# Properties predicted by machine learning for possibly hypothetical materials (not simulated directly)

monolayer BiOBr supported on Ru(10-11) / ML-r2SCAN+rVV10 with HSE06 band edges (remark: this method failed a lab check) / electron barrier height: -0.5 eV
Rh(001) on LiYF4(112) (scheelite structure) / ML-r2SCAN+rVV10 with HSE06 band edges / electron barrier height: 4.5 eV
OsHfSi (#62) / ML-r²SCAN / predicted bandgap: 0.0 eV
FrCs2Br3 (#164) / ML-r2SCAN+rVV10 / CBM effective mass: 0.4 m_0
Zn5Cu2Y (#71) / ML-r²SCAN / enthalpy of formation: -0.2 eV per atom
Au4Ag3Pd5 (#25) / ML-r²SCAN / elastic shear modulus: 41 GPa
Nb2Rb5S4Br9 (#71) / ML-r2SCAN+rVV10 (remark: without LO-TO splitting) / highest-frequency Γ mode without LO–TO splitting: 617 cm-1
tetragonal Zr3Te(100)/cubic CdTe(100) interface, fit 2 / ML-r2SCAN+rVV10 with HSE06 band edges (remark: this method failed a lab check) / electron barrier height: 0.3 eV
amorphous SiO2/HfO2 with an oxide layer of 50% Ca and 50% Ge / ML-r²SCAN (remark: a learned potential made the glass; this method failed a lab check; the HfO2 is largely crystalline) / threshold voltage shift: -0.47 V
(011)-oriented NbCdB4 surface (#51) / ML-r²SCAN / E_vac − E_F: 4.3 eV
body-centered tetragonal In, dilute-limit Ga incorporation / ML-r²SCAN / dissolution energy from the elemental solute: 0.4 eV
La2BN3 (P21/c), Si on B's site / ML-r2SCAN with HSE06 band edges (remark: further charges may be stable) / (+/0) donor level above the valence band: 1.6 eV
GaTaLa6N12O (#160) / ML-r²SCAN / average linear thermal expansion coefficient at 300 K: 9 ppm/°C
Ag2BeSnS4 (I-4), F on S's site / ML-HSE (remark: further charges may be stable) / (0/-) acceptor level above the valence band: 1.1 eV
amorphous SiO2/HfO2 interface modified by an oxide layer of 75 at.% Eu and 25 at.% Ga on a cation basis / ML-r²SCAN (remark: a learned potential made the glass; this method failed a lab check; the HfO2 is largely crystalline) / threshold voltage shift: -0.33 V
Pd2Si(0001)–Pd(001) interface / ML-r2SCAN+rVV10 (remark: this method failed a lab check) / reversible work per unit area to separate the interface into two free surfaces: 3.5 J/m²
a-HfSiO4 with a largely disordered CaTi metal gate / ML-r²SCAN (remark: a learned potential made the glass; this method failed a lab check) / Φ_m,eff: 3.6 eV
NVSeO6 (#163) / ML-r²SCAN / compression modulus: 77 GPa
Se0.54Si0.3S0.16 glass / ML-r2SCAN with HSE06's shift (remark: a learned potential made the glass; this method failed a lab check) / predicted band gap energy by the Tauc method: 2.6 eV
CuCo2Ta3 (P4/mmm) / ML-r²SCAN / ω_p: 4.0 eV
Ni0.66B0.23Zr0.11 glass / ML-r²SCAN (remark: a learned potential made the glass; the modulus is about 15% above a fully relaxed glass's) / modulus of elasticity: 143 GPa
Te0.44S0.23Ge0.2Al0.13 glass / an ML model of a learned potential / ρ: 4.4 g/cm^3
Ca2LaTi2O7 (I4/mmm) / ML-r2SCAN+U / enthalpy of formation: -3.5 eV per atom
NbTi2HfCN3 (#157) / ML-r²SCAN / predicted bandgap: 0.0 eV
BaTe (Cmcm), interstitial H / an ML model of the study of a defect (r2SCAN, against HSE06's band edges) (remark: further charges may be stable) / defect formation energy E_f (E_F at midgap, most favorable chemical potentials): 1.8 eV
MnTbSrN4 (#11) / ML-r²SCAN (remark: without LO-TO splitting) / highest-frequency Γ mode without LO–TO splitting: 937 cm-1
V5ZrAg2Te8 (#2) / ML-r²SCAN / elastic shear modulus: 29 GPa
GdIn3F6 (#69) / ML-HSE / electronic contribution to the dielectric constant: 4.1
a-HfO2 with a largely disordered HfY metal gate, interfacial oxygen 2 nm⁻² / ML-r²SCAN (remark: a learned potential made the glass; this method failed a lab check) / Φ_m,eff: 3.4 eV
tetragonal LaCuOS(101) with a hexagonal CdS(11-20) overlayer / ML-r2SCAN+rVV10 with HSE06 band edges / VBM of CdS relative to LaCuOS: -1.2 eV
BL ZrNI / ML-r2SCAN+rVV10 (remark: this method failed a lab check) / energy per unit area required to separate the layers: 0.26 J/m²
ZnCuNi3 (#62) / ML-r²SCAN / compression modulus: 186 GPa